# Learned estimates of DFT results for real and hypothetical materials

ML-r²SCAN predicts that tetragonal AgNaF4 (I4/mcm) has a hole effective mass in the ab plane of 3.6 mₑ. ML-r²SCAN+rVV10 gives CsCuBr2 (R-3m) a hole effective mass in the ab plane of 9.3 mₑ. ML-r²SCAN predicts that hexagonal Ca7H12F2 (P-6) has a hole effective mass in the ab plane of 9.0 mₑ. ML-r²SCAN+rVV10 gives tetragonal Ge2H6O (P4_32_12) a hole effective mass in the ab plane of 3.3 mₑ. ML-r²SCAN predicts that rhombohedral Ca2LiIO6 (R3) has a hole effective mass in the ab plane of 5.4 mₑ. ML-r²SCAN+U gives Cu3VO6 (R-3) a hole effective mass in the ab plane of 5.0 mₑ. ML-r²SCAN+rVV10 predicts that rhombohedral GdCsSe2 (R-3m) has a hole effective mass in the ab plane of 0.61 mₑ. ML-r²SCAN predicts that tetragonal Bi2Mg2SrBaH2 (P4/nmm) has a hole effective mass in the ab plane of 0.33 mₑ. ML-r²SCAN predicts that rhombohedral KCsF2 (R-3m) has a hole effective mass in the ab plane of 5.8 mₑ. ML-r²SCAN+U gives tetragonal VTlCs2OF5 (I4mm) a hole effective mass in the ab plane of 26.3 mₑ. ML-r²SCAN predicts that NiCa2V2O8 (R-3m) has a hole effective mass in the ab plane of 2.29 mₑ. ML-r²SCAN+rVV10 gives Rb4SiS4 (R3) a hole effective mass in the ab plane of 12.2 mₑ. ML-r²SCAN+U gives rhombohedral Mn3WV6O24 (R3) a hole effective mass in the ab plane of 15.6 mₑ. ML-r²SCAN+U gives tetragonal MoCoGaO6 (P4_2nm) a hole effective mass in the ab plane of 2.69 mₑ. ML-r²SCAN predicts that rhombohedral YLi3S3 (R-3) has a hole effective mass in the ab plane of 1.62 mₑ. ML-r²SCAN+rVV10 gives tetragonal Ag2Tl2SeS (P4/nmm) a hole effective mass in the ab plane of 0.38 mₑ.